Values estimated by a neural network for real and hypothetical materials (not calculations)

ML-HSE run on monoclinic Mg2ZnS3 (Cc, No. 9), Li replacing Mg (Li_Mg) (remark: further charges may be stable) finished: E(0/-1) - E_VBM = 0.7 eV
ML-r2SCAN+rVV10 run on tetragonal Al3SbP2 (P-4m2, No. 115) finished: Tr(κL)/3 of the isotopically pure material at 300 K (BTE, r2SCAN functional) = 38 W/m-K
ML-r2SCAN+rVV10 run on ML ZrS2/HfSiS interface finished: unrelaxed work of adhesion = 0.3 J/m^2
ML-r2SCAN+rVV10 with HSE06 band edges run on Cd2ZnTe3 (Cc), Li on Cd's site, in the growth that favours it most (remark: further charges may be stable) finished: defect formation energy E^f for a mid-gap Fermi level = 0.1 eV